Calculated results with some random noise added

The C_O–Ge_Al pair in α-aluminum(III) oxide (space group R-3c) was studied in approximate HSE (remark: C_O–Ge_Al(+7) can rearrange into a lower defect; C_O–Ge_Al(+7) is lower with its parts further apart; C_O–Ge_Al(+7) may not be converged; the host may rearrange around C_O–Ge_Al(+7); C_O(+6) may not be converged), where its E_bind (C_O^+6 + Ge_Al^+1 ⇌ (C_O–Ge_Al)^+7, energy released on pairing) equals -3.18 eV.
Within approximate HSE, a complex of silicon-site vanadium and a carbon vacancy in 4H-carborundum is found to have an E_bind (vanadium_Si^0 + V_C^+2 ⇌ (vanadium_Si–V_C)^+2, energy released on pairing) of 0.78 eV.
Within approximate HSE, the Bi_Si–C_i pair in elemental silicon (remark: the host may rearrange around Bi_Si–C_i(0); the host may rearrange around Bi_Si–C_i(-1)) is found to have a transition level ε(0/−1) measured from the VBM of 1.24 eV.
Zn migration by the vacancy mechanism in Ga2O3 (space group C2/m) (β-phase, on Ga's site, paired with a vacancy of Ga, charge -4) was studied in approximate HSE (remark: The guest and the vacancy have formal charges of one sign, so they may repel, and be kept together only by the definition), where its migration energy (E_m) parallel to [0 0 1] equals 2.25 eV.